Rough figures, taken from calculations and perturbed at random

Q: What does approximate HSE06 give for cadmium replacing a gallium atom next to zinc substituting for gallium in zinc-blende GaP?
A: The binding energy (positive if they attract) (between neutral defects) is -0.04 eV.

Q: What does approximate HSE06 give for a nearest-neighbor pair of interstitial H and La in place of one Ca atom in CaF2 [Fm-3m] (remark: the host may rearrange around La_Ca–H_i(-1))?
A: The binding energy (attraction positive) for La_Ca(0) + H_i(-1) → La_Ca–H_i(-1) is 0.66 eV.